Learned estimates of DFT results for known or invented materials.

R-3m NaTlO2(10-14) on Pcca BiGaO3(010) by ML-r2SCAN+rVV10 (remark: this method failed a lab check) => ideal work of separation (W_sep) 0.5 J m⁻²
zirconium nitride (100) [Fm3̄m] grown on boron arsenate (100) [I4̄] by ML-r2SCAN+rVV10 (remark: this method failed a lab check) => ideal work of separation (W_sep) 2.5 J m⁻²
sodium bromide (100) [Fm3̄m] grown on silicon nitride (101̄0) [P31c] by ML-r2SCAN+rVV10 (remark: this method failed a lab check) => ideal work of separation (W_sep) 0.9 J m⁻²
cadmium sulfide (0001)B [P6₃mc] grown on zinc hexafluorostannate (011̄2) [R3̄] by ML-r2SCAN+rVV10 (remark: this method failed a lab check) => ideal work of separation (W_sep) 0.6 J m⁻²
Fm-3m Na2Te(110) on P63mc GaN(10-10) by ML-r2SCAN+rVV10 (remark: this method failed a lab check) => ideal work of separation (W_sep) 0.8 J m⁻²
TiPtGe(110) [F4̄3m] grown on tellurium trioxide (011̄2) [R3̄c] by ML-r2SCAN+rVV10 (remark: this method failed a lab check) => ideal work of separation (W_sep) 4.9 J m⁻²
Fddd BaAu2P4(001) on F-43m InAs(100) by ML-r2SCAN+rVV10 (remark: this method failed a lab check) => ideal work of separation (W_sep) 1.3 J m⁻²
silver(100) [Fm3̄m] grown on Na₂PtO₂(010) [Immm] by ML-r2SCAN+rVV10 (remark: this method failed a lab check) => ideal work of separation (W_sep) 0.9 J m⁻²
lanthanum(0001) [P6₃/mmc] grown on Bi₂Al₄O₉(100) [Pbam] by ML-r2SCAN+rVV10 (remark: this method failed a lab check) => ideal work of separation (W_sep) 3.5 J m⁻²
Fm-3m Al(111) on C2221 BaNb2O6(021) by ML-r2SCAN+rVV10 (remark: this method failed a lab check) => ideal work of separation (W_sep) 0.7 J m⁻²
TaRu(101) [P4/mmm] grown on aluminum antimonide (110) [F4̄3m] by ML-r2SCAN+rVV10 (remark: this method failed a lab check) => ideal work of separation (W_sep) 2.3 J m⁻²
Hf₅Te₄(110) [I4/m] grown on Ba₂OTe(001) [P4/nmm] by ML-r2SCAN+rVV10 (remark: this method failed a lab check) => ideal work of separation (W_sep) 0.5 J m⁻²
CaGa₂As₂(202̄5) [R3̄m] grown on tantalum pentoxide (111) [C2/c] by ML-r2SCAN+rVV10 (remark: this method failed a lab check) => ideal work of separation (W_sep) 1.0 J m⁻²
lead(110) [Fm3̄m] grown on CaNb₂O₄(010) [Pbcm] by ML-r2SCAN+rVV10 (remark: this method failed a lab check) => ideal work of separation (W_sep) 1.0 J m⁻²
rhodium(100) [Fm3̄m] grown on calcium fluoride (110) [Fm3̄m] by ML-r2SCAN+rVV10 (remark: this method failed a lab check) => ideal work of separation (W_sep) 0.7 J m⁻²
FeNi₃(100) [Pm3̄m] grown on zinc diarsenide (100) [P2₁/c] by ML-r2SCAN+rVV10 (remark: this method failed a lab check) => ideal work of separation (W_sep) 2.3 J m⁻²
molybdenum disulfide (0001) [P6₃/mmc] grown on CaGeN₂(100) [I4̄2d] by ML-r2SCAN+rVV10 (remark: this method failed a lab check) => ideal work of separation (W_sep) 0.4 J m⁻²
zirconium ditelluride (0001) [P3̄m1] grown on nickel bromide (0001) [R3̄m] by ML-r2SCAN+rVV10 (remark: this method failed a lab check) => ideal work of separation (W_sep) 0.2 J m⁻²
Cu₂MgSiSe₄(010) [Pmn2₁] grown on iron carbide (010) [Pnma] by ML-r2SCAN+rVV10 (remark: this method failed a lab check) => ideal work of separation (W_sep) 1.9 J m⁻²
SrSn₂As₂(0001) [R3̄m] grown on titanium aluminide (001) [P4/mmm] by ML-r2SCAN+rVV10 (remark: this method failed a lab check) => ideal work of separation (W_sep) 2.2 J m⁻²
calcium sulfide (100) [Fm3̄m] grown on tungsten(110) [Im3̄m], fit 2 by ML-r2SCAN+rVV10 (remark: this method failed a lab check) => ideal work of separation (W_sep) 1.4 J m⁻²
Im-3m Nb(110) on Fddd TiSi2(111) by ML-r2SCAN+rVV10 (remark: this method failed a lab check) => ideal work of separation (W_sep) 3.8 J m⁻²
tungsten(110) [Im3̄m] grown on hafnium diboride (101̄1) [P6/mmm] by ML-r2SCAN+rVV10 (remark: this method failed a lab check) => ideal work of separation (W_sep) 4.8 J m⁻²
Bi₂Se₃O₁₀(100) [C2/c] grown on indium phosphide (111)B [F4̄3m] by ML-r2SCAN+rVV10 (remark: this method failed a lab check) => ideal work of separation (W_sep) 0.8 J m⁻²
Fd-3m LaRu2(100) on P42/ncm AuI(001) by ML-r2SCAN+rVV10 (remark: this method failed a lab check) => ideal work of separation (W_sep) 1.7 J m⁻²
Pnma IrSi(011) on I-42m Cu2ZnGeS4(001) by ML-r2SCAN+rVV10 (remark: this method failed a lab check) => ideal work of separation (W_sep) 1.2 J m⁻²
cobalt monosilicide (100) [P2₁3] grown on zirconium silicon selenide (001) [P4/nmm] by ML-r2SCAN+rVV10 (remark: this method failed a lab check) => ideal work of separation (W_sep) 1.0 J m⁻²
indium(110) [I4/mmm] grown on tungsten diselenide (0001) [P6₃/mmc], fit 2 by ML-r2SCAN+rVV10 (remark: this method failed a lab check) => ideal work of separation (W_sep) 0.4 J m⁻²
Bi₂GeO₅(100) [Cmc2₁] grown on silver indium sulfide (110) [I4̄2d] by ML-r2SCAN+rVV10 (remark: this method failed a lab check) => ideal work of separation (W_sep) 1.0 J m⁻²
lanthanum aluminate (100) [Pm3̄m] grown on zirconia(210) [Pca2₁] by ML-r2SCAN+rVV10 (remark: this method failed a lab check) => ideal work of separation (W_sep) 2.5 J m⁻²
SrGa₄(112) [I4/mmm] grown on Mo₃Ga(100) [Pm3̄n] by ML-r2SCAN+rVV10 (remark: this method failed a lab check) => ideal work of separation (W_sep) 2.9 J m⁻²
Fm-3m Pb(111) on R3m InGaZnO4(11-20) by ML-r2SCAN+rVV10 (remark: this method failed a lab check) => ideal work of separation (W_sep) 0.9 J m⁻²